At the ML-r2SCAN+rVV10 level, P63/mmc PdTe (10-10) covered by Fm-3m PtIn2 (111) (remark: this method failed a lab check) shows a work of separation of 1.24 J/m².